None of the values below was calculated or measured; each is a machine-learned estimate of what the named method would yield. Some random noise has been added.

The short answer is that the ML-r2SCAN segregation energy (dopant energy at the best interface site minus that inside the semiconductor) for Al occupying one Ge site at the Ge(111) face beneath a layer of Zr3Si2 (remark: an idealized interface) is about -0.68 eV.
Our ML-HSE06 estimate of the defect-pair binding energy (all species neutral, positive for attraction) for one As atom in place of a host Si atom and the Ru interstitial in adjacent positions in the silicon lattice is 0.0 eV.
We consider an extra Sc atom between lattice sites at the interface of amorphous La0.6Sc0.4O1.5 on SiGe(001) (remark: an idealized interface; a learned potential made the glass), for which the ML-r2SCAN solute segregation energy (energy with the dopant at its preferred interface site less that with it in the semiconductor) is about -3.11 eV.
System: the TiAl(101)/CaO(001) (rock salt structure) interface with 0.10 ML of Cl (remark: this method failed a lab check: a work of adhesion's change between two substrates); functional: ML-r2SCAN+rVV10; separation energy per unit area (after relaxation, impurity kept on the side that minimizes the energy): about 0.6 J/m2.
The table lists the ML-r2SCAN segregation energy for a single Nb interstitial at the SiGe(110) face beneath a layer of IrGe (remark: an idealized interface) as -2.36 eV.
The relaxed work of separation (cost per unit area of detaching the film, with the impurity on the more favourable face) obtained with ML-r2SCAN+rVV10 for an overlayer of Pb(111) on Ti-ended Mn5Si3-type Ti5Si3(10-11) with H at 0.58 monolayer coverage at the buried interface (remark: this method has passed no lab check, and failed one on pairs that react) is 1.27 J/m2.
The ML-HSE06 binding energy (energy released when two neutral defects form a neutral pair) for the 1NN complex of a single N interstitial with the Pd interstitial in hafnon, HfSiO4 is 4.9 eV.
[ML-r2SCAN] The relaxed work of separation (impurity left on the energetically preferred surface) for a film of W(110) on B-ended CuAl2-type Mo2B(001) with 8.2 atoms/nm² of P at the interface (remark: not checked against measurements) is about 1.6 J/m².
The association energy (energy released on pairing, with all species neutral) that ML-HSE06 assigns to a complex of Re at a site normally held by Si and a substitutional Pd atom at nearest-neighbour separation in silicon is about 0.08 eV.
Here the segregation energy per dopant atom for Te occupying one Si site at the interface of SiGe(001) with an overlayer of Nb (remark: an idealized interface) is given by ML-r2SCAN as -2.5 eV.
For reference, the ML-r2SCAN segregation energy (final minus initial energy as the dopant leaves the semiconductor interior for the best interface site) for a single Ag interstitial at the junction of Ni3Si and Ge(001) (remark: an idealized interface) is -2.4 eV.
Going by ML-r2SCAN, the segregation energy (energy change on moving the dopant from inside the semiconductor to its most stable interface site) for the TiSi/Ge(110) heterointerface hosting Be at a site normally held by Ge (remark: an idealized interface) should be about -0.8 eV.
For an interstitial Mn atom held at the dopant-decorated vacancy Zn2V in germanium (remark: all defects neutral), we find the ML-HSE06 stepwise interstitial binding energy to be 2.0 eV.
Q: What is the ML-r2SCAN segregation energy for interstitial Sc at the Pd/Si(111) interface (remark: an idealized interface)? A: -2.2 eV.
The ML-HSE06 number for the pairwise binding energy of GaN containing a single Hf atom replacing Ga and the Mn interstitial as nearest neighbours (remark: all defects neutral) is about 1.00 eV.
Estimated binding energy for a defect pair in germanium with interstitial F next to vanadium on the Ge sublattice (remark: all defects neutral) (ML-HSE06): 1.81 eV.
Estimated segregation energy (dopant energy at the best interface site minus that inside the semiconductor) for interstitial Fe at an interface site in the ScNi2Ga (relaxed from COD 1523490)/Si(001) stack (remark: an idealized interface) (ML-r2SCAN): about -1.70 eV.
For the Sb_Si substitutional defect as a nearest neighbour of Se on a host lattice site in Si (Fd-3m) (remark: all defects neutral), ML-HSE06 gives the binding energy as 0.4 eV.
